Calculated results with some random noise added

{"formula": "orthorhombic HfO₂", "sg": "Pca2₁, no. 29", "case": "oxygen–hafnium divacancy", "xc": "approximate DFT-HSE06", "remark": "v_Hf(-4) may not be converged; v_Hf can rearrange into a lower defect", "binding energy (positive if they attract) (v_Hf(-4) + v_O(+2) → v_Hf–v_O(-2)) [eV]": 2.74}
{"formula": "monoclinic ZrO₂", "case": "complex of zirconium-site yttrium and zirconium-site calcium", "xc": "approximate DFT-HSE06", "remark": "the host may rearrange around Ca_Zr–Y_Zr(0); the host may rearrange around Ca_Zr(0)", "binding energy (positive if they attract) (between neutral defects) [eV]": 0.97}
{"formula": "sapphire (Al₂O₃)", "case": "complex of a hydrogen interstitial and aluminum-site magnesium", "xc": "approximate DFT-HSE06", "binding energy (positive if they attract) (Mg_Al(+1) + H_i(+1) → Mg_Al–H_i(+2)) [eV]": 0.46}
{"formula": "monoclinic InGaZnO₄", "sg": "P2/m, no. 10", "case": "complex of a zinc-on-gallium antisite defect and gallium-site aluminum, ordered alloy phase", "xc": "approximate DFT-HSE06", "binding energy (positive if they attract) (Fermi level at mid-gap) [eV]": 0.34}
{"formula": "beta-SiC", "case": "complex of silicon-site phosphorus and silicon-site boron", "xc": "approximate DFT-HSE06", "binding energy (positive if they attract) (B_Si(-1) + P_Si(+1) → B_Si–P_Si(0)) [eV]": 0.28}